ML-r2SCAN+U and HSE06 gives Mn2GaCeO6 (space group P1) a reflectance below the gap of 0.173.
ML-r²SCAN gives Ca3SiS (space group C2) a reflectance below the gap of 0.252.
ML-r2SCAN and r2SCAN+rVV10 predicts that Bi2MgF12 (space group P-1) has a reflectance below the gap of 0.0484.
ML-HSE gives BiMg2GaO6 (space group R3) a reflectance below the gap of 0.119.
ML-r2SCAN+U and HSE06 predicts that calcium tetrafluoroborate (space group C2/c) has a reflectance below the gap of 0.0240.
ML-HSE gives Rh3Zn2Ta3O14 (space group R-3m) a reflectance below the gap of 0.163.
ML-r2SCAN and r2SCAN+rVV10 predicts that niobia (space group C2/m) has a reflectance below the gap of 0.138.
ML-HSE predicts that LaAlN2 (space group P3121) has a reflectance below the gap of 0.168.
ML-HSE gives Rb3YSi2O7 (space group P63/mmc) a reflectance below the gap of 0.0567.
ML-HSE gives Y3InGa2P6 (space group Pm) a reflectance below the gap of 0.281.
ML-r2SCAN and r2SCAN+rVV10 gives Rb2GeAs2 (space group Ibam) a reflectance below the gap of 0.169.
ML-HSE predicts that Ag4Al2O5 (space group C2/c) has a reflectance below the gap of 0.135.
ML-r²SCAN gives ErSeF (space group P4/nmm) a reflectance below the gap of 0.180.
ML-HSE predicts that TaAs3O4F12 (space group Cmcm) has a reflectance below the gap of 0.0392.
ML-HSE gives SrGeOTe2 (space group P212121) a reflectance below the gap of 0.176.
ML-HSE predicts that Ac2Ge2O7 (space group P1) has a reflectance below the gap of 0.087.